Estimated by a model fitted to DFT

Formula  Case  Functional  Binding energy (positive if they attract) (B_Al(-2) + Al_i(+1) → B_Al–Al_i(-1)) [eV]
alpha-alumina  complex formed by a substitutional boron impurity at the aluminum site and a native aluminum interstitial  ML-estimated hybrid DFT (HSE06)  4.48